Neural-network predictions for possibly hypothetical materials (not first-principles results).

At the ML-r2SCAN meta-GGA level, the (100) surface plane of Ni3NbO (Pm-3m) shows a γ_surf of 1.34 J m⁻².

At the ML-r2SCAN+U level, the (110) surface plane of GdMoO4 (C2/c) shows a γ_surf of 1.18 J m⁻².

At the ML-r2SCAN meta-GGA level, the (110) surface plane of Mg13Cd4Al12 (I-43m) shows a γ_surf of 0.71 J m⁻².

According to ML-r2SCAN meta-GGA, the (10-10) surface plane of ordered Ga0.5Al0.5 (R-3m) has a γ_surf of 0.72 J m⁻².